# Machine-learning estimates for possibly hypothetical materials (not calculations)

ML-DFT-r2SCAN predicts that tetragonal GaMnSi (space group I4mm, #107) has an isochoric specific heat at 298 K of 0.427 J/(g K).
ML-DFT-r2SCAN gives Hf5Ti8C5N4 (space group C2/m) a width of hyperbolic range of 0.000 eV.
ML-r²SCAN+rVV10 shifted to the HSE06 gap gives triclinic In2SrTe2O6 (space group P-1, #2) an onset of direct absorption at 1 per μm of 3.31 eV.
ML-DFT-r2SCAN gives hexagonal CaSb2Mg6 (space group P6/mmm, #191) an interband ε2 (0.75 eV) of 24.9.